## R-3m Ti5Al2C3(0001) on P21/m ZrSe3(001)
ML-r²SCAN+rVV10 with HSE06 band edges results
remark: this method failed a lab check
electron Schottky barrier: -0.13 eV